Machine-learning estimates for possibly hypothetical materials (not first-principles results).

cubic C(100)/tetragonal CuGaS2(110) heterojunction / ML-r2SCAN+rVV10 with HSE06 band edges / valence offset (film less substrate) 0.08 eV